{"compound": "monoclinic Ca2Cl2I4Np", "space_group": "C2/m", "method": "ML-r2SCAN+U", "formation energy [eV per atom]": -1.95}
{"compound": "monoclinic lanthanum yttrium molybdenum nitride LaYMo2N6", "space_group": "C2/c", "system": "C_N", "method": "ML-r2SCAN with HSE06 band edges", "remark": "further charges may be stable", "transition level above valence band (0/-1) [eV]": 1.06}
{"compound": "AgNbO3/SrHfO3 heterojunction, strained to NaNbO3 (001)", "method": "an ML model of a dielectric-dependent hybrid with spin–orbit coupling", "remark": "this method failed a lab check", "electron barrier from the first layer into the second [eV]": 2.91}
{"compound": "Al0.8125Ga0.1875As/Ge heterojunction, strained to GaAs (001)", "method": "ML-HSE06 with spin–orbit coupling", "remark": "this method failed a lab check", "electron barrier from the first layer into the second [eV]": -0.10}
{"compound": "tetragonal hafnium zirconium oxide HfZr2O6", "space_group": "I41/amd", "system": "Va_Hf", "method": "ML-r2SCAN with HSE06 band edges", "remark": "further charges may be stable", "transition level above valence band (+1/0) [eV]": 1.30}
{"compound": "β-AlIn0.5Ga0.5O3/β-Al0.5Ga1.5O3 heterojunction, strained to β-In0.25Ga1.75O3 (010)", "method": "an ML model of a dielectric-dependent hybrid with spin–orbit coupling", "remark": "this method failed a lab check", "electron barrier from the first layer into the second [eV]": 0.33}
{"compound": "C2/c PaCl5(110) on P63mc AlN(10-10)", "method": "ML-r2SCAN+rVV10 with HSE06 band edges", "valence offset (film less substrate) [eV]": -1.05}
{"compound": "orthorhombic YMg2Sn2 intermetallic", "space_group": "Cmcm", "method": "ML-r²SCAN", "bulk modulus [GPa]": 57}
{"compound": "CdTe(100)/hexagonal MoTe2(0001) heterojunction", "method": "ML-r2SCAN+rVV10 with HSE06 band edges", "valence offset (film less substrate) [eV]": 0.29}
{"compound": "BiOs on amorphous Al2O3", "method": "ML-r²SCAN", "remark": "a learned potential made the glass", "unrelaxed work of separation [J/m²]": 0.14}
{"compound": "AgZn2O(InO3)", "space_group": "P21/c", "method": "ML-evGW0", "predicted band gap [eV]": 1.98}
{"compound": "SnV3O8", "space_group": "Cm", "method": "ML-HSE06", "predicted band gap [eV]": 1.81}
{"compound": "rhombohedral Ba3Ca2HfS6Te", "space_group": "R-3", "method": "ML-r2SCAN+rVV10", "formation energy [eV per atom]": -2.26}
{"compound": "monoclinic ZnSO4·H2O", "space_group": "C2/c", "system": "O_i", "method": "ML-r2SCAN with HSE06 band edges", "remark": "further charges may be stable", "transition level above valence band (+1/0) [eV]": 1.30}
{"compound": "CrB-type GaSc", "method": "ML-r²SCAN", "phonon-limited resistivity at 300 K [μΩ cm]": 36.9}
{"compound": "trigonal tantalum hemicarbide (Ta2C)", "space_group": "P-3m1", "method": "ML-r²SCAN", "remark": "without LO-TO splitting", "highest zone-center phonon [cm⁻¹]": 647}
{"compound": "Au(001) coating on Ta2O5(110) (B-type pentoxide type)", "method": "ML-r2SCAN+rVV10 with HSE06 band edges", "electron barrier [eV]": 2.53}
{"compound": "tetragonal ScIrTiAl4 intermetallic", "space_group": "P4/mmm", "method": "ML-r²SCAN", "predicted band gap [eV]": 0.00}
{"compound": "orthorhombic As2Cs6H5RbSn2", "space_group": "Cmcm", "method": "ML-r2SCAN+rVV10", "hole mass [m_e]": 1.84}
{"compound": "PdSe(110)/KMgF3(100) heterojunction", "method": "ML-r2SCAN+rVV10 with HSE06 band edges", "valence offset (film less substrate) [eV]": 3.26}
{"compound": "BaCu2Se2", "space_group": "Pnma", "system": "V on Cu's site", "method": "ML-HSE06", "remark": "further charges may be stable", "transition level above valence band (0/-1) [eV]": 1.60}
{"compound": "In0.375Al0.125Ga0.5As/In0.125Al0.875As0.9375P0.0625 heterojunction, strained to AlAs (001)", "method": "ML-HSE06 with spin–orbit coupling", "remark": "this method failed a lab check", "electron barrier from the first layer into the second [eV]": 0.34}
{"compound": "V9Hg2B16", "space_group": "Immm", "method": "ML-r²SCAN", "formation energy [eV per atom]": -0.68}
{"compound": "triclinic beryllium iridium oxide BeIr3O7", "space_group": "P-1", "method": "ML-r2SCANh", "electronic permittivity": 11.3}